Estimates, from a fitted model

# ML-estimated thermal conductivity [W/(m K)]; ML-estimated shear modulus G [gigapascals]
Yb$_4$LaBa$_2$P$_5$Se$_{22}$: 0.83 14.8
NbCoTe5: 9.6 22.1
NiLiAs: 12.1 29.7
antimony phosphide (SbP) [R3m, rhombohedral]: 9.7 29.3
GaMnGe$_2$: 9.7 52
PbBiBaS$_3$F: 0.71 22.2
Cu$_{0.88}$Ag$_{0.096}$Tl$_{0.004}$InTe$_2$: 2.54 18.8
NiFe$_{0.95}$Cr$_{1.05}$O$_4$: 6.9 70
CeCuAgS3: 0.94 23.8
SrBiPbS3Cl: 0.67 22.5
Cr$_{0.904}$Sb$_{3.7}$In$_{0.3}$S$_8$ [P6$_3$/mmc, hexagonal]: 0.89 19.1
Zn$_3$Ce$_3$Sr$_2$BrN$_7$: 3.01 53
MnAsSe3: 3.41 17.8
Mn$_6$Tb$_2$Yb$_2$Er$_2$O$_{21}$: 2.71 98
Si0.39Ge0.61: 59 58
Sm$_2$NaCsI$_8$: 0.363 6.1
Si$_{2.25}$Ge$_{0.75}$N$_{3.71}$O$_{0.22}$ [Fd$\bar{3}$m, cubic]: 17.6 151
Si0.02Ge0.98O2: 21.5 50
Cs3Ce2Cl3Br6: 0.58 8.3
BiAgMg: 12.7 20.4
SnLi$_6$Ba$_6$O$_7$: 1.18 29.2
DyNSn: 17.5 36.9
Ba$_{0.2}$Ca$_{0.8}$Co$_2$Ge$_2$: 28.6 54
Mg$_2$Ge$_{0.11}$Si$_{0.89}$: 4.62 47.6
Cd$_{13}$Pd$_4$Ce$_3$: 23.9 28.8
SrGeCS$_5$ [Pbca, orthorhombic]: 1.17 14.7
Ce$_5$Gd$_{2.97}$Pb$_{0.03}$Se$_{12}$ [Ia$\bar{3}$d, cubic]: 0.92 31.0
Co3Ge2: 9.1 76
Tl$_2$Na$_2$Sb$_2$Te$_4$Se: 0.336 10.1
W$_3$Yb$_2$O$_{12}$: 3.44 48.6
Cr$_3$As$_2$Se: 4.16 50.1
Gd3InO6: 4.43 59